Estimates, from a fitted model

As for Na2SnSi, its ML-estimated characteristic Debye temperature is 230 kelvin.